Surrogate-model predictions.

Li2S4SbY (space group P-1, #2); ML-r²SCAN; position of the strongest infrared absorption band 158 cm-1